Values estimated by a neural network:

With ML-RPBE, we obtain for Be2SbN3(100) in Cmc21 a N adsorption energy (RPBE) of 1.86 eV. With ML-r²SCAN, we obtain for HfAgSiAs(001) in P4/nmm a r²SCAN adsorption energy of CO of -0.76 eV. Calculations on Pd2IrAs(100) in I-4 with ML-RPBE yield a H adsorption energy (RPBE) of -0.29 eV. Calculations on As7Se10(001) in C2 with an ML model of the study of adsorption in HSE06+D4 (starting from r2SCAN's structures) yield a F* adsorption energy ΔE_ads (hybrid DFT, HSE06+D4) of 0.52 eV. Calculations on KIr2(110) in Fd-3m with ML-RPBE yield a CO adsorption energy (RPBE) of -2.39 eV. Calculations on Al9Fe8Co4SiGe(0001) in R3m with ML-BEEF-vdW, on RPBE's structures yield a CO adsorption energy (BEEF-vdW) of -1.44 eV. Calculations on Gd2NiPtO6(11-3) in P21/c with ML-r²SCAN yield a ΔE_H* (r2SCAN) of -1.50 eV. With an ML model of the study of adsorption in HSE06 (starting from r2SCAN's structures), we obtain for the (111) surface of ScTi2 in Cmcm a HSE06 adsorption energy of H of -1.32 eV. Calculations on LuHf2TiB6(010) in Pmc21 with ML-r²SCAN yield a ΔE_H* (r2SCAN) of -1.24 eV. With an ML model of the study of adsorption in HSE06+D4 (starting from r2SCAN's structures), we obtain for Zr5Sb3(321) in I4/mcm an adsorption energy E_ads of NH3 calculated using HSE06 with the D4 dispersion correction of -1.58 eV. Calculations on the (011) surface of BaLa5Ga3 in P21/c with ML-r²SCAN yield a r²SCAN adsorption energy of CO of -2.58 eV. Calculations on Nb19Tl2PdC9(010) in Cmcm with an ML model of the study of adsorption in HSE06 (starting from r2SCAN's structures) yield a HSE06 adsorption energy of Cl of -1.44 eV. Calculations on Ta7PtNi8(001) in Pmmn with ML-r²SCAN yield a ΔE_O* (r2SCAN) of -1.89 eV. Calculations on Ni2Al4Se(10-14) in R-3m with ML-BEEF-vdW, on RPBE's structures yield an adsorption energy ΔE_S calculated with the BEEF-vdW functional of -1.30 eV. Calculations on the (010) surface of TiFeB3 in Cmcm with ML-RPBE yield a H adsorption energy (RPBE) of -0.15 eV. With ML-RPBE, we obtain for SrTi2GeN2(11-23) in R-3m a H adsorption energy (RPBE) of -0.33 eV. With ML-RPBE, we obtain for SbAl7(111) in Fm-3m an O adsorption energy (RPBE) of -1.40 eV. Calculations on NiAs-type LaI(10-10) with ML-r²SCAN yield a ΔE_S* (r2SCAN) of -2.93 eV. With ML-r²SCAN, we obtain for the (010) surface of ZrFe4SiPt2 in P2/c a ΔE_H* (r2SCAN) of -0.62 eV. Calculations on ScHfN2(10-14) in R-3m with ML-RPBE yield a H adsorption energy (RPBE) of -0.02 eV. With ML-r²SCAN, we obtain for Ta3Si2(102) in I-42m a ΔE_H* (r2SCAN) of -1.05 eV. With ML-RPBE, we obtain for the (110) surface of ScInAg2TeO3 in Pca21 a H adsorption energy (RPBE) of 0.04 eV. Calculations on CoB4(211) in Pnnm with ML-RPBE yield a CO adsorption energy (RPBE) of -1.20 eV. With an ML model of the study of adsorption in HSE06+D4 (starting from r2SCAN's structures), we obtain for Pt3Zn2(121) in P4/m a H* adsorption energy ΔE_ads (hybrid DFT, HSE06+D4) of -0.78 eV. With an ML model of the study of adsorption in HSE06 (starting from r2SCAN's structures), we obtain for Sn3Te(110) in I-4 a HSE06 adsorption energy of H of 0.25 eV. Calculations on HoPtAu(101) in Pnma with ML-RPBE yield a H adsorption energy (RPBE) of -0.23 eV. With ML-RPBE, we obtain for YNiO3(112) in Pnma a Cl adsorption energy (RPBE) of -0.04 eV. With an ML model of the study of adsorption in HSE06+D4 (starting from r2SCAN's structures), we obtain for NbW2FeB4(001) in Pmm2 a H* adsorption energy ΔE_ads (hybrid DFT, HSE06+D4) of -0.56 eV. Calculations on the (101) surface of Ba4Pd2Pt in I-42d with ML-r²SCAN yield a ΔE_F* (r2SCAN) of -2.92 eV. Calculations on Na3Fe5O12(112) in I41/acd with ML-RPBE yield a N adsorption energy (RPBE) of 1.25 eV. With ML-RPBE, we obtain for the (011) surface of V2Co3Ga3 in Immm a H adsorption energy (RPBE) of -0.56 eV. With ML-RPBE, we obtain for the (10-17) surface of Y13PaGe7Se7 in R3 a N adsorption energy (RPBE) of -0.83 eV.